ML-DFT-HSE06 gives P$_2$WO$_8$ (Cmm2, no. 35) an estimated band gap of 3.28 eV.
ML-DD-RSH-CAM predicts that an O-site vacancy (V$_{\mathrm{O}}$) in CdZrO$_3$ (Pnma, no. 62) (remark: further charges may be stable) has a transition level above valence band (+1/0) of 4.24 eV.